Estimates, from a fitted model

For each compound: ML-estimated compression modulus [GPa]; ML-estimated θ_D [K]; ML-estimated tensile modulus [gigapascals]; ML-estimated total thermal conductivity [W/mK]
CaIF: 24.4 207 36.2 2.33
Mg$_3$Si$_3$NbYbO$_{13}$: 133 587 185 2.93
DyCr$_2$: 87 267 85 4.64
Rb$_2$CaO$_2$: 41.5 263 47.9 1.87
EuTaO3: 189 410 231 11.1
Co4Rh: 191 417 224 90
Si$_{0.9}$Al$_{0.1}$O$_{1.984}$H$_{0.019}$: 74 623 112 4.97
Ir$_4$O$_5$: 271 329 213 17.1
La$_{0.71}$Ba$_{0.29}$CoO$_3$: 139 418 186 3.20
Gd$_2$SrFe$_2$O$_7$: 160 440 186 3.47
Ba$_3$GaO (Pm$\bar{3}$m, cubic): 35.4 178 43.3 2.52
MgNi$_{0.1}$Pt$_{1.9}$: 178 269 176 34.2
La0.98Fe0.75Mn0.25O3: 157 442 188 3.49
BaCe$_{0.92}$Lu$_{0.08}$O$_{2.925}$ (Pnma, orthorhombic): 107 362 136 2.74
TiLa: 43.8 193 48.2 9.7
La$_{0.4}$Ca$_{0.6}$MnO$_3$: 168 554 217 4.71